ML-r2SCAN+rVV10 gives CsK₂I₃ (space group P3̄m1, No. 164) a hole mass of 2.49 m_e.
ML-r2SCAN+rVV10 predicts that CsYMgSe₃ (space group Cmcm, No. 63) has a hole mass of 1.01 m_e.
ML-r2SCAN+U predicts that Cs2CrF8 (space group C2/m) has a hole mass of 13.2 m_e.
ML-r2SCAN+U gives Sn₃O₄F₂ (space group P2₁, No. 4) a hole mass of 1.85 m_e.
ML-r2SCAN+rVV10 predicts that Sr₄N₂ICl (space group R3̄m, No. 166) has a hole mass of 13.0 m_e.
ML-r2SCAN+rVV10 gives Si22H16O2 (space group Pc) a hole mass of 0.99 m_e.
ML-r²SCAN predicts that KAlSi4Te10 (space group I-4) has a hole mass of 2.68 m_e.
ML-HSE06 with spin-orbit coupling where it matters, averaged at 300 K, over all directions gives ordered CaTe₀.₇₅S₀.₂₅ (space group P422, No. 89) (carriers: both) a mean hole mass in HSE06 of 0.60 mₑ.
ML-r2SCAN+rVV10 gives Mn(FrH2)2F2 (space group C2/m) a hole mass of 15.7 m_e.
ML-r2SCAN+rVV10 gives Ag₅Os₂AuI₁₂Cl₂ (space group P3̄1m, No. 162) a hole mass of 1.08 m_e.
ML-r²SCAN predicts that TlLa(SO₄)₂ (space group R3̄m, No. 166) has a hole mass of 4.4 m_e.
ML-r²SCAN gives BaRb₂TiS₄ (space group I222, No. 23) a hole mass of 1.52 m_e.
ML-r2SCAN+U predicts that MgZnNiF₆ (space group P6₃mc, No. 186) has a hole mass of 16.2 m_e.
ML-r2SCAN+rVV10 predicts that NbNSe (space group I4̄m2, No. 119) has a hole mass of 0.56 m_e.
ML-r²SCAN gives Ba₂Ir₃SbO₁₂ (space group C2, No. 5) a hole mass of 5.0 m_e.
ML-r2SCAN+U gives Mn₃Ge₄Pt₂O₁₈ (space group Ibam, No. 72) a hole mass of 5.1 m_e.
ML-r²SCAN gives HfMg8C7N16 (space group C2/m) a hole mass of 1.84 m_e.
ML-r2SCAN+rVV10 gives Sr₃La₂UAs₆ (space group C2/m, No. 12) a hole mass of 1.35 m_e.
ML-r2SCAN+U gives PbCoSiO₄ (space group P6₃, No. 173) a hole mass of 11.2 m_e.
ML-r²SCAN predicts that Li₆CaCeO₆ (space group P3̄1c, No. 163) has a hole mass of 3.05 m_e.
ML-r2SCAN+rVV10 predicts that K₆Hf₃MgW₃O₁₉ (space group P1̄, No. 2) has a hole mass of 3.9 m_e.
ML-r2SCAN+rVV10 predicts that CsCuIF₆ (space group P1, No. 1) has a hole mass of 21.5 m_e.
ML-r²SCAN gives KRb₂As₃H₆O₉ (space group R3̄, No. 148) a hole mass of 18.5 m_e.
ML-r²SCAN gives K4NaPu3O12 (space group C2/c) a hole mass of 7.3 m_e.